Calculated results with some random noise added

## 4H-SiC in P63mc, F on C's site next to Ti on Si's site
approximate HSE06 results
transition level below conduction band (0/-1): 0.23 eV

## Ge, silicon–vacancy pair (VGe–SiGe)
approximate HSE06 results
transition level below conduction band (-2/-3): 0.26 eV

## β-Ga2O3 in C2/m, N on O's site next to a vacancy of Ga
approximate HSE06 results
remark: N_O–v_Ga(+1) can rearrange into a lower defect; N_O–v_Ga can rearrange into a lower defect
transition level below conduction band (+3/+1): 1.57 eV